Task: estimate the ML-r2SCAN+rVV10 with HSE06 band edges result for Sb2Te3 monolayer/PdTe2 (remark: this method failed a lab check).
Answer: n-type SBH 0.10 eV

Q: What does ML-r2SCAN+rVV10 with HSE06 band edges give for phosphorene monolayer/VS2 (remark: this method failed a lab check)?
A: The n-type SBH is 1.28 eV.

Q: What does ML-r2SCAN+rVV10 with HSE06 band edges give for ZrNCl monolayer/ZrSiSe (remark: this method failed a lab check)?
A: The n-type SBH is 0.37 eV.

Task: estimate the ML-r2SCAN+rVV10 with HSE06 band edges result for HfS2 monolayer/Al(100) (remark: this method failed a lab check).
Answer: n-type SBH 0.31 eV

Task: estimate the ML-r2SCAN+rVV10 with HSE06 band edges result for TiS3 monolayer/In(101) (remark: this method failed a lab check).
Answer: n-type SBH 0.18 eV

Q: What does ML-r2SCAN+rVV10 with HSE06 band edges give for MoSe2 monolayer/Pb(111) (remark: this method failed a lab check)?
A: The n-type SBH is 0.48 eV.

Q: What does ML-r2SCAN+rVV10 with HSE06 band edges give for antimonene monolayer/CoSi2(111) (remark: this method failed a lab check)?
A: The n-type SBH is 1.02 eV.

Q: What does ML-r2SCAN+rVV10 with HSE06 band edges give for HfS2 monolayer/Ta(111) (remark: this method failed a lab check)?
A: The n-type SBH is 0.45 eV.

Task: estimate the ML-r2SCAN+rVV10 with HSE06 band edges result for SnS2 monolayer/Cu(110) (remark: this method failed a lab check).
Answer: n-type SBH 0.56 eV

Q: What does ML-r2SCAN+rVV10 with HSE06 band edges give for PbI2 monolayer/Pb(110) (remark: this method failed a lab check)?
A: The n-type SBH is -0.28 eV.

Q: What does ML-r2SCAN+rVV10 with HSE06 band edges give for Bi2Se3 monolayer/Tl(0001) (remark: this method failed a lab check)?
A: The n-type SBH is -0.89 eV.

Task: estimate the ML-r2SCAN+rVV10 with HSE06 band edges result for GaSe monolayer/VN(100) (remark: this method failed a lab check).
Answer: n-type SBH 0.54 eV

Task: estimate the ML-r2SCAN+rVV10 with HSE06 band edges result for α-In2Se3 monolayer (octahedral In down)/graphite (remark: this method failed a lab check).
Answer: n-type SBH -0.17 eV

Task: estimate the ML-r2SCAN+rVV10 with HSE06 band edges result for GaS monolayer/TiN(110) (remark: this method failed a lab check).
Answer: n-type SBH 0.87 eV

Task: estimate the ML-r2SCAN+rVV10 with HSE06 band edges result for GaTe monolayer/Ta(111) (remark: this method failed a lab check).
Answer: n-type SBH 1.22 eV

Task: estimate the ML-r2SCAN+rVV10 with HSE06 band edges result for monolayer PtSe2 on ZrN(100) (remark: this method failed a lab check).
Answer: n-type SBH 0.67 eV

Q: What does ML-r2SCAN+rVV10 with HSE06 band edges give for monolayer SnSe on Os(0001) (remark: this method failed a lab check)?
A: The n-type SBH is 0.72 eV.

Task: estimate the ML-r2SCAN+rVV10 with HSE06 band edges result for monolayer Sb2Te3 on Ti3C2Cl2 (remark: this method failed a lab check).
Answer: n-type SBH 0.16 eV

Task: estimate the ML-r2SCAN+rVV10 with HSE06 band edges result for MoS2 monolayer/TiN(100) (remark: this method failed a lab check).
Answer: n-type SBH 0.13 eV

Q: What does ML-r2SCAN+rVV10 with HSE06 band edges give for GeSe monolayer/Bi(01-12) (remark: this method failed a lab check)?
A: The n-type SBH is 1.00 eV.

Task: estimate the ML-r2SCAN+rVV10 with HSE06 band edges result for ZrSe2 monolayer/Au(111) (remark: this method failed a lab check).
Answer: n-type SBH 0.26 eV

Task: estimate the ML-r2SCAN+rVV10 with HSE06 band edges result for InSe monolayer/IrTe2 (remark: this method failed a lab check).
Answer: n-type SBH 0.84 eV

Q: What does ML-r2SCAN+rVV10 with HSE06 band edges give for monolayer MoSe2 on RuAl(110) (remark: this method failed a lab check)?
A: The n-type SBH is 0.82 eV.

Q: What does ML-r2SCAN+rVV10 with HSE06 band edges give for monolayer SnSe on CoSi2(111) (remark: this method failed a lab check)?
A: The n-type SBH is 1.02 eV.